compound & symmetry & system & functional & remark & (1+/0) donor level above the valence band [eV] \\
\hline
LiTaS$_{3}$ (lithium tantalum sulfide) & Cmcm, orthorhombic & Fe$_{Li}$ defect & ML-r²SCAN with HSE06 band edges & further charges may be stable & 0.58 \\